At the ML-r2SCAN+rVV10 level, V(110)/Ti-terminated 312 MAX-structured Ti3SiC2(0001) (remark: this method failed a lab check) shows a work of separation of 4.68 J/m².
According to ML-r2SCAN+rVV10, Ni(001)/antifluorite-structured Na2O(110) (remark: this method failed a lab check) has a work of separation of 1.49 J/m².
According to ML-r2SCAN+rVV10, Cr(110)/calcium hexaboride-structured LaB6(111) (remark: this method failed a lab check) has a work of separation of 2.96 J/m².
According to ML-r2SCAN+rVV10, CuPd(110)/FeSi-structured CoSi(110) (remark: this method failed a lab check) has a work of separation of 3.44 J/m².
According to ML-r2SCAN+rVV10, Mo(110)/β-NaFeO2-structured MgSiN2(010) (remark: this method failed a lab check) has a work of separation of 2.57 J/m².
At the ML-r2SCAN+rVV10 level, Pd(001) on B-ended ScB2(11−21) (aluminium diboride structure) (remark: this method failed a lab check) shows a work of separation of 4.54 J/m².
According to ML-r2SCAN+rVV10, RuAl(110)/Zr-terminated orthorhombic perovskite-structured CaZrO3(010) (remark: this method failed a lab check) has a work of separation of 1.57 J/m².
At the ML-r2SCAN+rVV10 level, Sn(100)/fluorite-structured PbF2(111) (remark: this method failed a lab check) shows a work of separation of 0.38 J/m².
At the ML-r2SCAN+rVV10 level, Bi(0001)/scheelite-structured PbWO4(101) (remark: this method failed a lab check) shows a work of separation of 0.27 J/m².
According to ML-r2SCAN+rVV10, Cd(0001)/rhombohedral MoB2-structured MoB2(01−12) (remark: this method failed a lab check) has a work of separation of 2.10 J/m².
At the ML-r2SCAN+rVV10 level, Pd(111)/VSi-terminated A15-structured V3Si(001) (remark: this method failed a lab check) shows a work of separation of 4.84 J/m².
At the ML-r2SCAN+rVV10 level, Cd(0001) on Ni2B(101) (CuAl2 structure) (remark: this method failed a lab check) shows a work of separation of 2.45 J/m².
According to ML-r2SCAN+rVV10, Rh(111)/orthorhombic perovskite-structured LaInO3(100) (remark: this method failed a lab check) has a work of separation of 1.85 J/m².
At the ML-r2SCAN+rVV10 level, NiAl(110)/Sr-terminated cubic perovskite-structured SrVO3(001) (remark: this method failed a lab check) shows a work of separation of 1.11 J/m².
According to ML-r2SCAN+rVV10, NiAl(110)/Mo-terminated cubic perovskite-structured SrMoO3(001) (remark: this method failed a lab check) has a work of separation of 1.96 J/m².
According to ML-r2SCAN+rVV10, TiAl(101) on MoN(10−11) (δ-MoN structure) (remark: this method failed a lab check) has a work of separation of 4.08 J/m².
At the ML-r2SCAN+rVV10 level, Zr(0001)/B-terminated aluminium diboride-structured MgB2(0001) (remark: this method failed a lab check) shows a work of separation of 6.25 J/m².
At the ML-r2SCAN+rVV10 level, Ni(001)/MgB-terminated aluminium diboride-structured MgB2(10−14) (remark: this method failed a lab check) shows a work of separation of 3.49 J/m².
According to ML-r2SCAN+rVV10, Mo(110) on MoB2(10−14) (rhombohedral MoB2 structure) (remark: this method failed a lab check) has a work of separation of 4.62 J/m².
According to ML-r2SCAN+rVV10, Ni(111)/orthorhombic perovskite-structured LaGaO3(120) (remark: this method failed a lab check) has a work of separation of 1.51 J/m².
At the ML-r2SCAN+rVV10 level, Pd(001) on TaN-ended Ta2N(−12−11) (ε-Fe2N structure) (remark: this method failed a lab check) shows a work of separation of 4.64 J/m².
At the ML-r2SCAN+rVV10 level, Ir(001)/sinoite-structured Si2N2O(010) (remark: this method failed a lab check) shows a work of separation of 2.81 J/m².
According to ML-r2SCAN+rVV10, Sc(0001)/Al-terminated 211 MAX-structured Ti2AlN(0001) (remark: this method failed a lab check) has a work of separation of 3.06 J/m².
At the ML-r2SCAN+rVV10 level, Ca(001) on TaN-ended TaN(11−21) (ε-TaN structure) (remark: this method failed a lab check) shows a work of separation of 1.93 J/m².